Approximate values from a learned model:

[ML-r²SCAN+rVV10] MgCdCo2Te4 (space group I-42m), (102) surface, from the bulk band edges: E_vac − E_VBM = 5.35 eV
[ML-r2SCAN meta-GGA] Rb2Cu3O4 (space group C2/m), (201) surface, from the bulk band edges: E_vac − E_VBM = 3.08 eV
[ML-HSE06 hybrid DFT] BeAl4O7 (space group C2/c), (100) surface, from the bulk band edges: E_vac − E_VBM = 8.70 eV
[ML-HSE06 hybrid DFT] MgAs2N4 (space group R-3), (11-20) surface, from the bulk band edges: E_vac − E_VBM = 6.99 eV
[ML-r2SCAN meta-GGA] ZrH4VNbO4F (space group P213), (210) surface, from the bulk band edges: E_vac − E_VBM = 4.19 eV
[ML-r²SCAN+rVV10] phosphorus oxyfluoride (space group P21/c), (001) surface, from the bulk band edges: E_vac − E_VBM = 9.61 eV
[ML-HSE06 hybrid DFT] ThNiGe (space group F-43m), (100) surface, from the bulk band edges: E_vac − E_VBM = 4.05 eV
[ML-r2SCAN meta-GGA] strontium oxide (space group P63/mmc), (10-10) surface, from the bulk band edges: E_vac − E_VBM = 3.44 eV
[ML-r2SCAN meta-GGA] LiHoCdP2 (space group Pnma), (100) surface, from the bulk band edges (remark: 4f levels left out): E_vac − E_VBM = 4.20 eV
[ML-r2SCAN meta-GGA] LiIrF6 (space group R-3), (02-21) surface, from the bulk band edges: E_vac − E_VBM = 7.98 eV
[ML-r2SCAN meta-GGA] TaRuAs (space group F-43m), (110) surface, from the bulk band edges: E_vac − E_VBM = 4.30 eV
[ML-r²SCAN+rVV10] CdAlBiTe (space group Pmn21), (010) surface, from the bulk band edges: E_vac − E_VBM = 4.68 eV
[ML-HSE06 hybrid DFT] FeAs3O6 (space group Cmc21), (001) surface, from the bulk band edges: E_vac − E_VBM = 6.90 eV
[ML-r²SCAN+rVV10] ZnCd4S5 (space group I-4), (110) surface, from the bulk band edges: E_vac − E_VBM = 6.30 eV
[ML-HSE06 hybrid DFT] wolframite nickel tungstate, (011) surface, from the bulk band edges: E_vac − E_VBM = 7.18 eV
[ML-r²SCAN+rVV10] Ca3Mg2Hg4S9 (space group Imm2), (010) surface, from the bulk band edges: E_vac − E_VBM = 6.09 eV
[ML-r2SCAN meta-GGA] Ba3ZrTi2O9 (space group P-3m1), (10-13) surface, from the bulk band edges: E_vac − E_VBM = 6.06 eV
[ML-HSE06 hybrid DFT] Sr3Ga3Co2NbO14 (space group P321), (21-30) surface, from the bulk band edges: E_vac − E_VBM = 7.36 eV
[ML-r²SCAN+rVV10] MgMnS2 (space group P-4m2), (112) surface, from the bulk band edges: E_vac − E_VBM = 6.26 eV
[ML-r2SCAN meta-GGA] CsPuF5 (space group C2/c), (111) surface, from the bulk band edges: E_vac − E_VBM = 6.47 eV
[ML-HSE06 hybrid DFT] MgMnGa4Se8 (space group P-4), (100) surface, from the bulk band edges: E_vac − E_VBM = 7.17 eV
[ML-HSE06 hybrid DFT] KAg2IrCl6 (space group R-3), (21-34) surface, from the bulk band edges: E_vac − E_VBM = 6.71 eV
[ML-r2SCAN meta-GGA] Nd2SiO4Se (space group Pbcm), (211) surface, from the bulk band edges (remark: 4f levels left out): E_vac − E_VBM = 5.34 eV
[ML-r2SCAN meta-GGA] KLi3ZrO4 (space group P-1), (111) surface, from the bulk band edges: E_vac − E_VBM = 4.42 eV